amorphous IGO (Ga:In = 51:49) by ML-r2SCAN+rVV10 (remark: a learned potential made the glass) → formation energy -1.90 eV/atom
amorphous La49Hf31Si20 oxide by ML-r2SCAN+rVV10 (remark: a learned potential made the glass) → formation energy -3.63 eV/atom
amorphous Zn25.5In11.2Al6.3Hf1.8O55.3 by ML-r2SCAN+rVV10 (remark: a learned potential made the glass) → formation energy -1.98 eV/atom
amorphous SiN1.5 (3.029 g/cc) by ML-r2SCAN+rVV10 (remark: a learned potential made the glass) → formation energy -1.03 eV/atom